# Output of a DFT surrogate for possibly hypothetical materials

formula; symmetry; system; functional; remark; result
InAs–InAlAs (68.75% In) heterointerface grown on InP(001); -; -; ML-HSE06 with spin–orbit coupling; this method failed a lab check; conduction-band offset (second layer minus the first layer) 0.44 eV
Na3In2(PO4)3; C2/c; -; ML-r²SCAN; without LO-TO splitting; highest Γ-point phonon frequency 1163 cm^-1
monoclinic La4ScMo3N9O3; P21/m; N vacancy; ML-r²SCAN with HSE06 band edges; further charges may be stable; E(0/−1) - E_VBM 2.50 eV
crystalline HfSbC2/a-ZrO2 gate stack, interfacial oxygen 4.5 nm⁻²; -; -; ML-r²SCAN; a learned potential made the glass; work of separation with slabs frozen at the interface geometry 3.44 J m⁻²
rhombohedral RbTl2Pb21; R3; -; ML-r²SCAN; -; bulk modulus B0 31.4 GPa
BL InBr3; -; -; ML-r²SCAN+rVV10; this method failed a lab check; work of adhesion 0.176 J m⁻²
triclinic EuNb4IrO9; P1; -; ML-HSE; -; predicted energy gap 0.28 eV
Mg3AlSnGeO8; P-1; -; ML-r²SCAN+U, with HSE06's ε∞; -; static relative permittivity 11.0
amorphous HfAlOxNy (Hf:Al = 84:16, O:N = 50:50); -; -; ML-r²SCAN with HSE06's shift; "a learned potential made the glass; this method failed a lab check"; predicted Tauc gap 3.32 eV
tetragonal Th2Au3; P4/mbm; -; ML-r²SCAN; -; enthalpy of formation -0.72 eV atom⁻¹
monoclinic Na2CeBeSe4; P2/m; -; ML-r²SCAN; -; electron effective mass 30 mₑ
K0.5Ag0.5NbO3–KTa0.5Nb0.5O3 heterointerface grown on SrTiO3(001); -; -; an ML model of a dielectric-dependent hybrid with spin–orbit coupling; this method failed a lab check; valence-band offset (first layer minus the second layer) 0.62 eV